These calculated values have been blurred a little, so none is exact

Q: What does approximate HSE06 give for diffusion of the N_P-V_P complex in InP (singly negative)?
A: The 3D migration barrier is 2.33 eV.

Q: What does approximate HSE06 give for the Si–Ti complex (Si_C–Ti_Si) in 4H-SiC?
A: The complex binding energy (Si_C⁰ + Ti_Si⁻¹ -> (Si_C–Ti_Si)⁻¹, energy released on pairing) is 0.41 eV.

Q: What does approximate HSE06 give for the F–N complex (F_O–N_O) in cubic Sc2O3?
A: The complex binding energy (F_O⁰ + N_O⁻¹ -> (F_O–N_O)⁻¹, energy released on pairing) is 0.03 eV.

Task: estimate the approximate r2SCAN result for diffusion of the W_Ta-V_Ta complex in rock salt TaC (No. 225).
Answer: 3D migration barrier 5.62 eV

Task: estimate the approximate HSE06 result for the Br–vacancy complex (Br_Te–V_Cd) in CdTe.
Answer: complex binding energy (Br_Te⁺¹ + V_Cd⁻² -> (Br_Te–V_Cd)⁻¹, energy released on pairing) 0.96 eV

Q: What does approximate HSE06 give for the In–N complex (In_Ga–N_i) in GaN?
A: The complex binding energy (In_Ga⁰ + N_i⁺¹ -> (In_Ga–N_i)⁺¹, energy released on pairing) is -0.16 eV.

Q: What does approximate HSE06 give for the vacancy–H complex (V_Ge–H_i) in Ge (remark: at or just beyond a band edge in HSE06)?
A: The trap level Et − Ev (+1/0) is -0.29 eV.

Task: estimate the approximate HSE06 result for N on As's site next to Si on Ga's site in zinc-blende GaAs (F-43m).
Answer: complex binding energy (N_As⁰ + Si_Ga⁺¹ + 2 e⁻ -> (N_As–Si_Ga)⁻¹, energy released on pairing) 0.33 eV

Q: What does approximate r2SCAN give for diffusion of the Pt_Rh-V_Rh complex in Rh?
A: The 3D migration barrier is 1.68 eV.

Task: estimate the approximate HSE06 result for the Ca–Ga complex (Ca_Al–Ga_Al) in AlN.
Answer: trap level Et − Ev (0/−1) 0.94 eV

Q: What does approximate HSE06 give for the S–vacancy complex (S_As–V_As) in CuAu-I ordered In0.5Ga0.5As (ordered alloy)?
A: The trap depth Ec − Et (+2/0) is -0.2 eV.

Task: estimate the approximate HSE06 result for the Ba–Sn complex (Ba_Hf–Sn_Hf) in monoclinic HfO2 (No. 14).
Answer: complex binding energy (Ba_Hf⁻² + Sn_Hf⁰ -> (Ba_Hf–Sn_Hf)⁻², energy released on pairing) 0.49 eV

Task: estimate the approximate HSE06 result for the Ti–vacancy complex (Ti_Hf–V_Si) in zircon-type HfSiO4 (remark: the host may rearrange around Ti_Hf–v_Si(+1); a lower state of Ti_Hf–v_Si(+1) may be missing; Ti_Hf–v_Si can rearrange into a lower defect; v_Si(+2) can rearrange into a lower defect; the host may rearrange around v_Si(+2); v_Si can rearrange into a lower defect).
Answer: complex binding energy (p-type limit, EF = Ev, energy released on pairing) 2.37 eV

Task: estimate the approximate HSE06 result for the Cl–H complex (Cl_O–H_i) in monoclinic ZrO2 (No. 14).
Answer: trap level Et − Ev (+4/+2) 0.19 eV

Task: estimate the approximate HSE06 result for the F–N complex (F_O–N_O) in alpha-quartz SiO2 (No. 154) (remark: F_O–N_O(+1) has rearranged away from the named sites; F_O–N_O(0) has rearranged away from the named sites).
Answer: trap level Et − Ev (+1/0) 0.65 eV

Q: What does approximate HSE06 give for the Cl–W complex (Cl_S–W_Mo) in 2H-MoS2 (No. 194)?
A: The trap depth Ec − Et (+1/0) is 0.29 eV.